Estimated by a model fitted to DFT

hafnon (HfSiO4), nearest-neighbor pair of an extra, interstitial Be atom and an As atom occupying a Si site by ML-HSE06 -> binding energy at E_F = the conduction band's bottom 0.58 eV
monoclinic ZrO2 in P21/c, O_Zr substitutional defect next to the F-on-O substitution by estimated HSE06 (remark: shallow levels aren't counted) -> position of the -3/-4 level above the VBM 4.97 eV
ZB GaAs, Mo_Ga-O_As complex by ML-HSE06 (remark: shallow levels aren't counted) -> location of ε(+1/0) above the valence band edge 0.67 eV
2H-WSe2, H at an interstitial site as a nearest neighbour of In at a site normally held by W by estimated HSE06 -> binding energy with pair and constituents neutral 1.64 eV
wurtzite GaN in P63mc, nearest-neighbor pair of a Ti_Ga substitution and Be on the Ga site by ML-estimated HSE06 -> fixed-charge binding energy (q = 0) 0.58 eV
m-HfO2, Nb_Hf substitutional defect immediately neighbouring Zr occupying one Hf site by ML-HSE06 (remark: shallow levels aren't counted) -> E(+1/0) − E_VBM 3.75 eV
α-Al2O3, single Se atom replacing O paired with Si substituting for Al at nearest-neighbour distance by ML-HSE06 -> neutral binding energy 0.8 eV
SiC, interstitial N atom in the +1 charge state, 4H by ML-estimated r2SCAN -> migration barrier 2.49 eV
orthorhombic Si2N2O, 0 state of interstitial Sn by ML-estimated r2SCAN -> energy barrier for diffusion (excluding formation) 0.83 eV
Cu, Cu-site Sc with an adjacent Cu vacancy, fcc by ML-r2SCAN -> energy barrier for diffusion (excluding formation) 0.83 eV
AlAs in F-43m, La(i) [+3], zinc-blende by ML-r2SCAN -> migration enthalpy 1.56 eV
germanium, one Cr atom in an interstitial position as a nearest neighbour of interstitial Mn by surrogate HSE06 -> pair binding energy for a Fermi level at mid-gap 0.74 eV
bixbyite In2O3, nearest-neighbour pair of substitutional W on the In site and substitutional B on the In site by estimated HSE06 -> complex binding energy for total charge +3 0.6 eV
2H-AlN, Cd on Al's site next to Sc on Al's site by ML-predicted HSE06 -> binding energy in the neutral charge state 0.07 eV
rutile SnO2, one Si atom in place of a host Sn atom next to a single Mg atom replacing Sn by ML-estimated HSE06 (remark: shallow levels aren't counted) -> -1/-2 level relative to the VBM 1.64 eV
Si, diffusing Bi interstitials [-1], diamond-cubic by ML-r2SCAN -> migration barrier 1.18 eV
zinc-blende InP, B at a site normally held by In directly beside Ti substituting for In by ML-HSE06 -> binding energy of the pair in charge state +1 -0.04 eV
β-Si3N4 in P63/m, O_N substitutional defect next to N substituting for Si by estimated HSE06 -> binding energy of the 0 complex 2.9 eV
α-quartz SiO2 in P3221, Cd on Si's site next to interstitial K by ML-estimated HSE06 (remark: shallow levels aren't counted) -> -1/-3 thermodynamic level below the CBM 0 eV
cubic Sc2O3, Y_Sc substitutional defect and Ga on the Sc sublattice side by side by estimated HSE06 -> binding energy (positive if they attract) (Ga_Sc(-2) + Y_Sc(0) → Ga_Sc–Y_Sc(-2)) 0.18 eV
rutile GeO2, complex of Si replacing an O atom and a Li interstitial by ML-predicted HSE06 -> binding energy, neutral complex from neutral partners 1.75 eV
c-BN, Sc_B-Cu_i complex by ML-predicted HSE06 (remark: shallow levels aren't counted) -> 0/-1 charge-state transition energy above the VBM 4.7 eV
β-Ga2O3, Sb atom occupying a Ga site next to a V_O vacancy by estimated HSE06 -> binding energy (positive if they attract) (Sb_Ga(0) + v_O(0) → Sb_Ga–v_O(0)) 1.06 eV
CdTe in F-43m, C migration by the vacancy mechanism, zinc-blende, on Te's site, paired with a vacancy of Te, charge +2 by ML-predicted r2SCAN -> hopping barrier for long-range diffusion 1.44 eV
YF3 in Pnma, Hf migration by the interstitial mechanism, orthorhombic, charge +2 by surrogate HSE06 -> migration energy 1.73 eV
rock-salt TiC, substitutional N on the Ti sublattice diffusing with a Ti vacancy by estimated r2SCAN -> kinetic barrier to long-range diffusion 5.11 eV
zinc-blende ZnS, first-neighbour pair formed by the Ge_Zn substitutional defect and the S vacancy by surrogate HSE06 (remark: shallow levels aren't counted) -> CBM-referenced depth of ε(+4/+2) 3.18 eV
molybdenite (MoS2) in P63/mmc, In_Mo substitution next to an extra, interstitial copper atom by ML-estimated HSE06 -> binding energy (positive if they attract) (Fermi level at mid-gap) 0.99 eV
HfZrO4 in Pc, 1NN complex of a single C atom replacing Hf with Zn occupying one Hf site, an ordered alloy by ML-predicted HSE06 (remark: shallow levels aren't counted) -> -4/-6 ionization level above the VBM 5.29 eV
YOF, As_int^-1, rhombohedral by estimated r2SCAN -> energy barrier for diffusion (excluding formation) 1.65 eV
TiSi2 in Fddd, Zr hopping via vacancies, C54, on Si's site, paired with a vacancy of Si by ML-estimated r2SCAN -> migration enthalpy 1.74 eV
anatase TiO2 in I41/amd, silver substituting for titanium paired with a sulfur atom occupying an oxygen site by surrogate HSE06 -> pair binding energy for a Fermi level at the conduction band's bottom 0.6 eV